Machine-learning estimates, not calculations

{"formula": "4H-SiC", "case": "migration of the O_Si–V_Si pair, 2- charge state", "xc": "ML-predicted HSE06", "migration barrier [eV]": 6.53}